These calculated values have been blurred a little, so none is exact

compound; symmetry; system; theory; remark; result
monoclinic indium gallium zinc oxide (InGaZnO₄); P2/m, No. 10; Ga vacancy (V(Ga)), an ordered alloy; approximate HSE; "the host may rearrange around v_Ga(0); v_Ga can rearrange into a lower defect"; (0/3-) charge transition level above the VBM 1.73 eV
gallium monoarsenide (GaAs); -; B-for-Ga substitution adjacent to the Ga vacancy (B(Ga)–V(Ga)); approximate HSE; B_Ga–v_Ga can rearrange into a lower defect; (2-/3-) charge transition level above the VBM 0.63 eV
aluminium nitride (AlN); -; S-for-N substitution adjacent to a Si-for-Al substitution (S(N)–Si(Al)); approximate HSE; at or just beyond a band edge in HSE06; (0/2-) charge transition level above the VBM 5.52 eV
α-aluminum(III) oxide; -; C-for-O substitution adjacent to a Ti-for-Al substitution (C(O)–Ti(Al)); approximate HSE; -; (3+/+) charge transition level above the VBM 2.65 eV
monoclinic HfO2; P21/c; W on Hf's site next to Y on Hf's site; approximate HSE; -; (0/-) charge transition level above the VBM 3.88 eV
zinc monoselenide (ZnSe); -; N-for-Se substitution adjacent to a N-for-Se substitution (N(Se)–N(Se)); approximate HSE; the host may rearrange around N_Se–N_Se(+2); (3+/2+) charge transition level above the VBM 0.03 eV
cubic carbon (C); Fd-3m, No. 227; substitutional Be atom adjacent to a vacancy (Be(C)–V(C)); approximate HSE; -; (0/-) charge transition level above the VBM 2.11 eV
cadmium(II) telluride (CdTe); -; Cl-for-Te substitution adjacent to an In-for-Cd substitution (Cl(Te)–In(Cd)); approximate HSE; -; (2+/0) charge transition level above the VBM 1.15 eV
alpha-quartz silicon(IV) oxide; -; P-for-Si substitution adjacent to a S-for-O substitution (P(Si)–S(O)); approximate HSE; -; (2+/+) charge transition level above the VBM 0.01 eV
elemental silicon (Si); -; substitutional Bi atom adjacent to an interstitial H atom (Bi(Si)–Hᵢ); approximate HSE; at or just beyond a band edge in HSE06; (2+/0) charge transition level above the VBM -0.11 eV
tetragonal strontium titanium trioxide; I4/mcm, No. 140; Mg-for-Ti substitution adjacent to the Sr vacancy (Mg(Ti)–V(Sr)); approximate HSE; "sensitive to the host's soft mode; the perfect host can distort, which the reference lacks; the host may rearrange around Mg_Ti–v_Sr(0); Mg_Ti–v_Sr(-4) may not be converged"; (0/4-) charge transition level above the VBM 0.9 eV
gallium mononitride (GaN); -; Cd-for-Ga substitution adjacent to a Sc-for-Ga substitution (Cd(Ga)–Sc(Ga)); approximate HSE; -; (0/-) charge transition level above the VBM 0.07 eV